At the ML-r²SCAN with hybrid band edges level, amorphous Sn0.9Er0.1O1.05 in contact with Ge (remark: a learned potential made the glass; this method failed a lab check; 4f levels left out) shows an electron barrier of 0.47 eV.